# Estimates from a network trained on simulations for known or invented materials

Within ML-r2SCAN, CrFe8Ge15Pt12 (#71) is found to have an atomic volume of 15.4 Å³/atom. rhombohedral strontium monouranate was studied in ML-r2SCAN shifted to the HSE06 gap, where its lowest photon energy with direct absorption coefficient α_dir ≥ 10 μm⁻¹ equals 4.05 eV.